# ML estimates for real and hypothetical materials

According to ML-r2SCAN+rVV10, non-crystalline Ti0.53Hf0.24La0.23O1.885 (remark: a learned potential made the glass) has a formation energy of -3.56 eV/atom.
According to ML-DFT (r2SCAN), CuK2Se4Si(001) surface in #82 has a surface energy of 0.22 J/m².